These calculated values have been blurred a little, so none is exact

Y on Hf's site next to a vacancy of O in HfO2 (Pca21) was studied in approximate HSE06 hybrid DFT, where its binding energy Eb for (Y_Hf-V_O)⁰ formed from Y_Hf¹⁻ + V_O¹⁺ (energy cost of separating the pair) equals 0.62 eV.

The Be_Si–Al_Si center in 4H-SiC (P6_3mc, No. 186) was studied in approximate HSE06 hybrid DFT, where its binding energy Eb for (Al_Si-Be_Si)⁰ formed from Al_Si⁰ + Be_Si⁰ (energy cost of separating the pair) equals 0.27 eV.